# ML estimates for known or invented materials

Q: What does ML-r2SCAN give for a film of W$_3$Nb on HfO$_2$ (remark: a learned potential made the glass)?
A: The W$_{sep}$ (unrelaxed) is 3.05 J/m2.

Q: What does ML-r2SCAN+rVV10 give for a (100) slab of HgNa$_2$Se$_2$ (Pbca, #61)?
A: The IP is 4.78 eV.

Task: estimate the ML-r2SCAN result for a (0001) slab of nickel bismuthide (NiBi) (P6$_3$/mmc, #194).
Answer: WF 4.29 eV

Task: estimate the ML-r2SCAN result for the (121) surface of SrMg2Al2N4 (P4/m).
Answer: surface formation energy 1.48 J/m2

Task: estimate the ML-r2SCAN+rVV10 with HSE06 band edges result for a SrZn$_2$P$_2$(0001)/BeSe(111)A heterostructure.
Answer: ΔE$_v$ (SrZn$_2$P$_2$ relative to BeSe) 0.74 eV

Task: estimate the ML-r2SCAN+rVV10 result for InNbO$_4$(11$\bar{1}$) with a Bi$_2$Te$_2$Se(0001) overlayer (remark: this method failed a lab check).
Answer: work of separation 0.33 J/m2

Task: estimate the ML-r2SCAN result for La$_2$O$_9$SiTi$_2$ (C2/m, #12) (remark: without LO-TO splitting).
Answer: top zone-centre optical mode 1043 1/cm

Q: What does ML-r2SCAN give for NiO$_{24}$Ti$_{11}$ (C222, #21) (absolute temperature 300 K)?
A: The isotopically pure lattice thermal conductivity is 5.6 W/(m K).

Q: What does ML-r2SCAN+U give for Ag$_2$MgO$_{12}$P$_4$ (C2/c, #15)?
A: The ΔE$_f$ is -2.23 eV/atom.

Task: estimate the ML-r2SCAN result for Cu$_2$Ga$_7$Rh (P4/mnc, #128).
Answer: K$_0$ 105 GPa

Q: What does ML-r2SCAN+rVV10 give for amorphous Hf63La37 oxynitride with 53% N (remark: a learned potential made the glass)?
A: The formation energy relative to the pure elements is -2.63 eV/atom.

Q: What does ML-HSE06 give for melt-quenched amorphous silicon tantalum scandium oxynitride (Si$_{0.61}$Ta$_{0.27}$Sc$_{0.12}$O$_{1.807}$N$_{0.179}$) (remark: a learned potential made the glass)?
A: The predicted band gap (tail states included) is 4.35 eV.